Estimated by a model fitted to DFT

Task: estimate the estimated r²SCAN+rVV10 result for SiTe2(0001) [P-3m1]/HoTl(110) [Pm-3m].
Answer: W_sep 1.5 J m-2

Q: What does estimated r²SCAN+rVV10 give for Nb5Te4(110) [I4/m]/SiO2(100) [I-42d] (remark: this method failed a lab check: work of separation)?
A: The W_sep is 1.1 J m-2.

Q: What does estimated r²SCAN+rVV10 give for WTe2(001) [Pmn2_1]/SrPd5(11-21) [P6/mmm]?
A: The W_sep is 1.3 J m-2.

Q: What does estimated r²SCAN+rVV10 give for K2S(111) [Fm-3m]/InAs(100) [F-43m]?
A: The W_sep is 0.5 J m-2.

Q: What does estimated r²SCAN+rVV10 give for NiAs(10-10) [P6_3/mmc]/NiAl(111) [Pm-3m]?
A: The W_sep is 2.5 J m-2.

Task: estimate the estimated r²SCAN+rVV10 result for Ir(110) [Fm-3m]/KMgF3(100) [Pm-3m] (remark: this method failed a lab check: work of separation).
Answer: W_sep 0.7 J m-2

Task: estimate the estimated r²SCAN+rVV10 result for IrO2(110) [P4_2/mnm]/RbI(100) [Fm-3m] (remark: this method failed a lab check: work of separation).
Answer: W_sep 0.8 J m-2

Q: What does estimated r²SCAN+rVV10 give for Sb2Se3(100) [Pnma]/CuInSe2(110) [I-42d]?
A: The W_sep is 0.3 J m-2.

Task: estimate the estimated r²SCAN+rVV10 result for V3Sb(100) [Pm-3n]/Ar(111) [Fm-3m] (remark: this method failed a lab check: work of separation).
Answer: W_sep 0.2 J m-2

Task: estimate the estimated r²SCAN+rVV10 result for V3B4(110) [Immm]/Ti8Se3(20-1) [C2/m].
Answer: W_sep 4.5 J m-2

Q: What does estimated r²SCAN+rVV10 give for PdAs2(100) [Pa-3]/RuAl(100) [Pm-3m]?
A: The W_sep is 4.3 J m-2.

Q: What does estimated r²SCAN+rVV10 give for Cmcm SrSn(001) on Cmmm BiTi8O7(010)?
A: The W_sep is 0.9 J m-2.

Q: What does estimated r²SCAN+rVV10 give for NbN(10-12) [P-6m2]/V3Si(100) [Pm-3n]?
A: The W_sep is 4 J m-2.

Task: estimate the estimated r²SCAN+rVV10 result for FePd(101) [P4/mmm]/Co2AlSi2(11-20) [P-3m1].
Answer: W_sep 3.6 J m-2

Task: estimate the estimated r²SCAN+rVV10 result for GaAs(100) [F-43m]/BiOI(001) [P4/nmm].
Answer: W_sep 0.3 J m-2

Q: What does estimated r²SCAN+rVV10 give for V3B4(112) [Immm]/CaAgAs(10-10) [P-62m] (remark: this method failed a lab check: work of separation)?
A: The W_sep is 2.6 J m-2.